Estimates from a network trained on simulations (not calculations)

Calculations on Cs1 Sc1 Se1 Te1 [#186] with ML-HSE yield a predicted band gap of 1.7 eV.